{"formula": "Rb2ZnCl4(001) deposited on Sr3V2O8(01-12)", "xc": "ML-r2SCAN+rVV10 with HSE06 band edges", "valence offset (film less substrate) [eV]": -0.53}
{"formula": "La3MgTi4O12", "sg": "P1", "xc": "ML-r2SCAN+U", "remark": "without LO-TO splitting", "highest zone-center phonon [cm⁻¹]": 708}
{"formula": "amorphous Fe58Al31B11 (at.%)", "xc": "ML-r²SCAN", "remark": "a learned potential made the glass", "formation energy [eV/atom]": -0.05}
{"formula": "alpha-La2WO6", "case": "Ru_La", "xc": "ML-r2SCAN with HSE06 band edges", "remark": "further charges may be stable", "transition level above valence band (+1/0) [eV]": 2.09}
{"formula": "amorphous ZnO–Ga2O3–MgO (80.4 mol% ZnO, 8.7 mol% Ga2O3, 10.9 mol% MgO)", "xc": "ML-r2SCAN+rVV10", "remark": "a learned potential made the glass", "density [g/cm³]": 5.20}
{"formula": "SrCa3Te4(001)", "sg": "Cmmm", "xc": "ML-r2SCAN+rVV10", "surface energy [J/m²]": 0.59}
{"formula": "K3SrTeBr3", "sg": "P4/mmm", "xc": "ML-r2SCAN+rVV10", "hole mass [m_e]": 1.25}
{"formula": "Y5AlN6", "sg": "C2/m", "case": "S_N", "xc": "ML-HSE", "remark": "further charges may be stable", "transition level above valence band (+1/0) [eV]": 1.47}
{"formula": "amorphous ZnO–MgO (54 mol% ZnO, 46 mol% MgO)", "xc": "ML-r2SCAN+rVV10", "remark": "a learned potential made the glass", "formation energy [eV/atom]": -2.10}
{"formula": "Zr2O3F2", "sg": "P212121", "xc": "ML-r²SCAN", "formation energy [eV per atom]": -3.79}
{"formula": "Ru2Si/α-Ga2O3(11-20) metal-semiconductor junction", "xc": "ML-r²SCAN", "interface energy [J/m²]": 0.91}
{"formula": "Hf12Ta2VZn15", "sg": "P3", "xc": "ML-r²SCAN", "plasma frequency [eV]": 1.82}
{"formula": "amorphous Nb2O5–In2O3–Al2O3 (80 mol% Nb2O5, 16 mol% In2O3, 4 mol% Al2O3)", "xc": "ML-r²SCAN", "remark": "a learned potential made the glass", "static dielectric constant": 21.1}
{"formula": "AuAlWO6", "sg": "Pc", "xc": "ML-r²SCAN", "hole mass [m_e]": 2.49}
{"formula": "AgMg(110) on Ga2O3(010) (β-gallia type)", "xc": "ML-r2SCAN+rVV10 with HSE06 band edges", "electron barrier [eV]": 0.70}
{"formula": "Ca2Ag2In", "sg": "P4/mbm", "xc": "ML-r²SCAN", "plasma frequency [eV]": 4.58}
{"formula": "Ba2CaAsP", "sg": "Pmmn", "xc": "ML-r2SCAN+rVV10", "remark": "without LO-TO splitting", "highest zone-center phonon [cm⁻¹]": 275}
{"formula": "amorphous Ge6Sb67Te15Se12 (at.%)", "xc": "ML-r2SCAN+rVV10", "remark": "a learned potential made the glass", "density [g/cm³]": 5.94}
{"formula": "gallium tantalate (GaTaO4)", "sg": "C2/c", "xc": "ML-HSE", "electronic permittivity": 4.15}
{"formula": "trimanganese silicide (Mn3Si)", "sg": "P63/mmc", "case": "(10-12) surface", "xc": "an ML model of the study of adsorption in HSE06 (starting from r2SCAN's structures)", "adsorption energy of H by HSE06 [eV]": -0.79}
{"formula": "K2Al4O7(100)", "sg": "Pc", "xc": "ML-r2SCAN+rVV10", "surface energy [J/m²]": 1.38}
{"formula": "KLaO2(10-14) deposited on GaAs(110)", "xc": "ML-r2SCAN+rVV10 with HSE06 band edges", "valence offset (film less substrate) [eV]": -1.38}
{"formula": "Ia-3 Y2O3(110) on P21/m HfS3(001)", "xc": "ML-r2SCAN+rVV10 with HSE06 band edges", "valence offset (film less substrate) [eV]": 0.44}
{"formula": "AcLaPdPtI2", "sg": "P-3m1", "xc": "ML-r2SCAN and r2SCAN+rVV10", "electronic permittivity": 10.4}